In₀.₁Ga₀.₉P displays an ML-estimated band-gap energy of 2.0 eV.
# ML-estimated bandgap of NaCeSe₄: 1.8 electronvolts
Near room temperature, the ML-estimated fundamental band gap of Br₄I₂Rb₂Sn (Fm-3m, No. 225) is 1.87 electron volts.
Cs₂Ag₂Pd₀.₈₅In₀.₁₅S₆? ML-estimated band-gap energy is 1.41 electron volts.